Estimates, from a fitted model

For each compound: ML-estimated dielectric constant; ML-estimated average volume per atom [Å³/atom]
Fe2W3O8 | 14.6, 11.21
AlRbSe2 | 7.4, 30.7
Ce3SbTe7 | 25.9, 31.8
BiSbTeS2 | 122, 27.5
Pd(FO3)2 | 5.4, 12.90
Ba0.61Ca0.39TiO3 | 535, 12.25
KCu2AsO4 | 8.1, 14.47
Ho(BO2)3 [No. 5] | 8.7, 9.65
CsAl0.69W1.31O6 | 7.9, 17.08
SrCaVCoO6 | 13.9, 12.09
TmAlN3 | 19.5, 10.54
NiMnTeO6 [No. 163] | 12.4, 10.37
Bi2Te2O9 [Pc] | 21.4, 13.17
Ba2TlNb0.98Sb0.02Mo0.02O6.06 | 45.5, 14.86
SrSn0.998Cr0.002O3 [No. 62] | 16.6, 13.04
Tl2WCl6 | 10.1, 26.3
Sb3MgO4 | 12.0, 17.10
Ba1.92Bi0.024Nd0.016Ce0.04MgGe2O7 | 8.8, 16.30
Sr2NiGe2O7 | 9.1, 14.71
Ba3NaO6V | 15.9, 16.64
RbNdP2O7 [No. 14] | 8.1, 15.08
Rb5Co2F9 | 6.4, 17.89
H3NdS3 [No. 176] | 12.0, 16.12
PbCaO3 | 18.0, 13.69
Al0.152CaGe1.92Co0.92B0.008O6 | 9.7, 11.94
RbAuN4O12 | 4.65, 14.38
Zn2NiGe2O7 | 9.8, 11.06
PdBr | 9.9, 22.7
LiAgMoO4 | 8.0, 13.31
SrH2Se2O8 | 7.7, 13.06
NdV0.04Rh0.96O3 | 16.6, 12.01
NaBr0.25Cl0.75 | 6.0, 23.6